glassy Al₀.₆₈Ge₀.₃₂O₁.₆₆ by ML-r2SCAN+rVV10 (remark: a learned potential made the glass) -> density 3.7 g cm⁻³
glassy AlBSiOxNy (Al:B:Si = 57:31:12, O:N = 59:41) by ML-r2SCAN+rVV10 (remark: a learned potential made the glass) -> density 2.8 g cm⁻³
glassy Ti₀.₆₂Si₀.₂₅Ba₀.₁₃O₁.₈₇ by ML-r2SCAN+rVV10 (remark: a learned potential made the glass) -> density 3.7 g cm⁻³
amorphous As30Sb36Si34 by ML-r2SCAN+rVV10 (remark: a learned potential made the glass) -> density 4.8 g cm⁻³
amorphous Ge21As11Sn17Zr51 by ML-r2SCAN+rVV10 (remark: a learned potential made the glass) -> density 6.7 g cm⁻³
amorphous Hf59La22B19 oxide by ML-r2SCAN+rVV10 (remark: a learned potential made the glass) -> density 7.6 g cm⁻³
glassy In₀.₇₇B₀.₁₆W₀.₀₇O₁.₆₀₅ by ML-r2SCAN+rVV10 (remark: a learned potential made the glass) -> density 6.4 g cm⁻³
glassy Hf₀.₇Zr₀.₁₂Y₀.₀₉Al₀.₀₉O₁.₉₁ by ML-r2SCAN+rVV10 (remark: a learned potential made the glass) -> density 8.2 g cm⁻³